Estimates, from a fitted model

Table. ML-estimated elastic constant C44 [GPa].
As5SiC2 = 13.6
Ce-Fe-Rh compound CeFeRh = 23.8
Hf-Mn-Co compound HfMnCo = 81
Rb0.9Cs0.1VH2O4 = 10.8
Nb-Mo compound Nb0.71Mo0.29 = 37.8
tungsten gallium boride (W5GaB2) = 165
Li-Ce-Sn compound LiCeSn5 = 30.0
La-Pd compound LaPd2 (Fd-3m) = 41.8
ZnC2I10 = 4.82
magnesium silicide (MgSi) = 37.6
AlCdCu2 = 74
Fe-Mn compound Fe0.61Mn0.39 = 133
P0.32Co0.68 = 102
Ba2Mo3O13Ti = 24.1
aluminum boride (AlB) = 35.3
scandium iron oxide (Sc2FeO4) = 77